Ni₄ZrHf₂As₂Sb₂ (I-42m); ML-DFT (r2SCAN) (remark: without LO-TO splitting); highest zone-center phonon frequency: 261 cm-1
Tm₃YZn₂Se₈ (R-3m), absolute temperature 300 K; ML-DFT (r2SCAN); isotopically pure lattice thermal conductivity: 3.8 W/(m K)
Rh(111)/Pt-terminated delafossite-type PtCoO₂(0001); ML-r²SCAN+rVV10 (remark: this method failed a lab check); work of separation: 5.63 J/m²
a-Si₂₆.₂Al₁₂.₃O₄₃.₁N₁₈.₅; ML-DFT (r2SCAN) (remark: a learned potential made the glass); estimated gap with tail states: 3.75 eV
Cu₂Li₄SbAsS₈ (P-4); ML-DFT (r2SCAN); electronic permittivity by r2SCAN: 6.22
orthorhombic Ru₅Si₃(010) grown on cubic BN(110); ML-r²SCAN+rVV10 (remark: this method failed a lab check); work of separation: 1.83 J/m²
a-Si₃₁.₁Sc₇.₃O₃₈.₂N₂₃.₄; ML-DFT (r2SCAN) (remark: a learned potential made the glass); formation energy: -2.26 eV/atom
U₄CsFrO₈F₁₀ (P-1); ML-DFT (r2SCAN); formation energy: -3.49 eV/atom
V(110)/berlinite-type AlPO₄(10−12); ML-r²SCAN+rVV10 with HSE06 band edges; electron barrier: 2.77 eV
amorphous Si82Ge12Zr6 oxide; ML-r²SCAN+rVV10 (remark: a learned potential made the glass); Young's modulus: 64 GPa
MgGa2TeSe3 (P1); ML-r²SCAN+rVV10; mean electron effective mass: 0.245 m_e
SrCs₂Sb₄O₁₂ (I4₁/a), C_O; ML-hybrid DFT (HSE06) (remark: further charges may be stable); transition level above valence band (+1/0): 3.02 eV